Formula  Symmetry  Method  Electronic permittivity
RbO2 (rubidium superoxide)  Pnnm, No. 58  ML-HSE06 hybrid DFT  2.19
chalcopyrite silver aluminum telluride  -  ML-HSE06 hybrid DFT  7.26